Estimates for ideal, clean interfaces

formula, functional, remark, work of separation per unit area [J m-2]
Fm-3m VN (100)/I-42m Cu2ZnSiTe4 (110) junction, estimated r2SCAN+rVV10, this method failed a lab check: work of separation, 0.78
Fm-3m Fe3Al (100)/Pm-3m ScAl3 (100) junction, estimated r2SCAN+rVV10, -, 4.27
Pbcn Mo2C (010)/P42/nmc HfO2 (001) junction, estimated r2SCAN+rVV10, this method failed a lab check: work of separation, 2.01
Pm-3m VTc (100)/C2/m TaAs2 (20-1) junction, estimated r2SCAN+rVV10, -, 3.61
P21/c Ca3WO6 (001)/I-42d AgAlS2 (101) junction, estimated r2SCAN+rVV10, -, 1.27
Im-3m Nb(100) on Fd-3m NdPt2(100), estimated r2SCAN+rVV10, -, 3.86
Cmcm Nb2B3 (010)/I4/mmm Pr2O2Te (101) junction, estimated r2SCAN+rVV10, this method failed a lab check: work of separation, 1.55
Pnma Ni2Si (001)/P63/mmc Mg (0001) junction, estimated r2SCAN+rVV10, -, 2.83
Pm-3n Nb3Sn (110)/Im-3m K (110) junction, estimated r2SCAN+rVV10, -, 1.15
Pm-3n Nb3Ge (100)/C2/c Ba2ZnO3 (001) junction, estimated r2SCAN+rVV10, this method failed a lab check: work of separation, 1.67
Pnnm Pd2B (010)/Fd-3m C (100) junction, estimated r2SCAN+rVV10, this method failed a lab check: work of separation, 4.31
Fm-3m Na2O(110) on P42/mnm SnO2(110), estimated r2SCAN+rVV10, -, 1.43
Pm-3m FeNi3(111) on R-3m PdCoO2(01-15), estimated r2SCAN+rVV10, -, 2.43
Pbam Y4C5(010) on P-4m2 CdZnTe2(100) [zincblende (110)], estimated r2SCAN+rVV10, this method failed a lab check: work of separation, 1.36
Pmmn Cu3Al (001)/Cmc21 Bi2SiO5 (110) junction, estimated r2SCAN+rVV10, this method failed a lab check: work of separation, 2.04
P63/mmc ScTe(10-10) on I-4 BPO4(100), estimated r2SCAN+rVV10, this method failed a lab check: work of separation, 0.76